Machine-learning estimates, not calculations

## cubic LaMg(100)/hexagonal Tm(0001) interface
ML-predicted r2SCAN+rVV10 results
work of separation per unit area: 1.9 J/m^2

## film of Os(0001) on Zr-terminated CaZrO3(010)
ML-predicted r2SCAN+rVV10 results
remark: this method failed a lab check: a work of adhesion's change between two substrates
interface separation energy: 1.8 J/m^2

## cubic Sc3InN(110)/cubic LaPb3(110) interface
ML-predicted r2SCAN+rVV10 results
work of separation per unit area: 1.7 J/m^2

## Cmcm BaPd(010) on Fm-3m NiSi2(110)
ML-predicted r2SCAN+rVV10 results
work of separation per unit area: 1.3 J/m^2

## I4/mmm HfH2(101) on I4/mmm TaNi2(001)
ML-predicted r2SCAN+rVV10 results
work of separation per unit area: 3.5 J/m^2

## hexagonal ScB2(0001)/B2 PrMg(100) interface
ML-predicted r2SCAN+rVV10 results
work of separation per unit area: 4 J/m^2

## orthorhombic ZrSi(001)/tetragonal SrMoO4(112) interface
ML-predicted r2SCAN+rVV10 results
remark: this method failed a lab check: work of separation
work of separation per unit area: 1.1 J/m^2

## cubic NiAl(110)/hexagonal LaSeF(10-10) interface
ML-predicted r2SCAN+rVV10 results
remark: this method failed a lab check: work of separation
work of separation per unit area: 0.5 J/m^2

## orthorhombic BaAg2(011)/cubic Ar(111) interface
ML-predicted r2SCAN+rVV10 results
remark: this method failed a lab check: work of separation
work of separation per unit area: 0.2 J/m^2

## NaTl-type LiGa(100)/orthorhombic ThSe2(100) interface
ML-predicted r2SCAN+rVV10 results
remark: this method failed a lab check: work of separation
work of separation per unit area: 0.9 J/m^2

## P63/mmc Ti(10-10) on R-3m LaCuO2(01-12)
ML-predicted r2SCAN+rVV10 results
remark: this method failed a lab check: work of separation
work of separation per unit area: 2.6 J/m^2

## P-3m1 NiTe2(0001) on Fm-3m Co(111)
ML-predicted r2SCAN+rVV10 results
work of separation per unit area: 2.1 J/m^2